Machine-learning estimates for materials that may not exist (not simulated directly)

We ran ML-HSE06 with spin-orbit coupling on zirconium iridium antimonide (Zr3Ir4Sb4) (I-42m) and found that its estimated band gap is 1.4 eV.